Estimates from a network trained on simulations for real and hypothetical materials (not first-principles results):

ML-DFT (PBEsol) run on tetragonal Cu6Ga10Ti4Y5 (space group I4/mmm) finished: formation enthalpy = -0.51 eV per atom